Calculated results with some random noise added

Calculations on Si on Hf's site next to Zr on Hf's site in monoclinic HfO2 in P21/c with approximate DFT-HSE06 yield a binding energy for Si_Hf• + Zr_Hf× ⇌ (Si_Hf–Zr_Hf)• (positive means attraction) of -0.44 eV.
With approximate DFT-HSE06, we obtain for C on Ge's site next to P on Ge's site in diamond-cubic Ge in Fd-3m a binding energy for C_Ge× + P_Ge• + 2 e⁻ ⇌ (C_Ge–P_Ge)′ (positive means attraction) of 0.28 eV.
Calculations on an Al–H defect pair (Al_Si–Hᵢ) in alpha-quartz silica in P3₂21 with approximate DFT-HSE06 yield a binding energy for Fermi energy at mid-gap (positive means attraction) of 1.91 eV.
Calculations on a N–vacancy defect pair (N_O–V_O) in β-gallium oxide in C2/m with approximate DFT-HSE06 yield a binding energy for N_O× + V_O•• ⇌ (N_O–V_O)•• (positive means attraction) of 0.11 eV.
Calculations on a Ti–O defect pair (Ti_Zr–Oᵢ) in monoclinic zirconia with approximate DFT-HSE06 yield a binding energy for Ti_Zr× + Oᵢ• ⇌ (Ti_Zr–Oᵢ)• (positive means attraction) of 0.31 eV.
With approximate DFT-HSE06, we obtain for an As–O defect pair (As_N–O_N) in gallium nitride a binding energy for Fermi energy at the conduction band edge (positive means attraction) of 0.23 eV.
With approximate DFT-HSE06, we obtain for a Se–H defect pair (Se_Si–Hᵢ) in silicon a binding energy for Fermi energy at the conduction band edge (positive means attraction) of 1 eV.
Calculations on a Ge–Si defect pair (Ge_Si–Si_C) in 4H-silicon carbide in P6₃mc with approximate DFT-HSE06 (remark: Ge_Si–Si_C(+1) can rearrange into a lower defect) yield a binding energy for Ge_Si× + Si_C• ⇌ (Ge_Si–Si_C)• (positive means attraction) of 0.45 eV.
Calculations on a F–vacancy defect pair (F_O–V_Al) in alpha-alumina in R3̄c with approximate DFT-HSE06 (remark: v_Al can rearrange into a lower defect) yield a binding energy for F_O• + V_Al′′ ⇌ (F_O–V_Al)′ (positive means attraction) of 1.43 eV.
Calculations on a Li–vacancy defect pair (Li_Al–V_N) in aluminum nitride with approximate DFT-HSE06 yield a binding energy for Fermi energy at the valence band edge (positive means attraction) of 1.51 eV.